These calculated values have been blurred a little, so none is exact

alpha-quartz SiO2 (P3221), C on O's site next to P on Si's site by approximate HSE => binding energy of the complex for neutral pair from neutral constituents (positive means attraction) 3.95 eV
4H-SiC (P6<sub>3</sub>mc), N–O complex (N<sub>i</sub>–O<sub>i</sub>) by approximate HSE (remark: N_i–O_i can rearrange into a lower defect; N_i can rearrange into a lower defect) => binding energy of the complex for N<sub>i</sub>[1+] + O<sub>i</sub>[1+] → (N<sub>i</sub>-O<sub>i</sub>)[2+] (positive means attraction) 1.95 eV
diamond cubic Si (Fd-3m), Au on Si's site next to interstitial Cr by approximate HSE => binding energy of the complex for Au<sub>Si</sub>[1−] + Cr<sub>i</sub>[1+] → (Au<sub>Si</sub>-Cr<sub>i</sub>)[0] (positive means attraction) 1.13 eV
HfO2 (Pca21), interstitial H next to interstitial H by approximate HSE => binding energy of the complex for H<sub>i</sub>[1+] + H<sub>i</sub>[1+] → (H<sub>i</sub>-H<sub>i</sub>)[2+] (positive means attraction) -0.02 eV
α-Al2O3 (R-3c), Zn on Al's site next to Zr on Al's site by approximate HSE (remark: Zn_Al–Zr_Al(-3) has rearranged away from the named sites; some electrons of Zn_Al–Zr_Al(-3) may be the host's own) => binding energy of the complex for Zn<sub>Al</sub>[1−] + Zr<sub>Al</sub>[1−] + e⁻ → (Zn<sub>Al</sub>-Zr<sub>Al</sub>)[3−] (positive means attraction) 0.08 eV
wurtzite GaN (P63mc), Ca on Ga's site next to Mn on Ga's site by approximate HSE => binding energy of the complex for neutral pair from neutral constituents (positive means attraction) 1.15 eV
monoclinic ZrO<sub>2</sub> (P2<sub>1</sub>/c), Al–Cl complex (Al<sub>Zr</sub>–Cl<sub>O</sub>) by approximate HSE => binding energy of the complex for neutral pair from neutral constituents (positive means attraction) 5.95 eV
monoclinic ZnGaInO<sub>4</sub> (P2/m), Al–Sn complex (Al<sub>Ga</sub>–Sn<sub>In</sub>), compositionally ordered alloy by approximate HSE => binding energy of the complex for Fermi level at the valence band maximum (positive means attraction) 0.22 eV